| Formula | Method | Remark | Work of separation [J/m²] |
|---|---|---|---|
| L12 ScRh₃(100) on top of tetragonal Ta₂Se(001) | ML-r2SCAN+rVV10 | this method failed a lab check | 1.74 |
| α-CaF₂(111) on top of trigonal BaMg₂Sb₂(0001) | ML-r2SCAN+rVV10 | this method failed a lab check | 0.54 |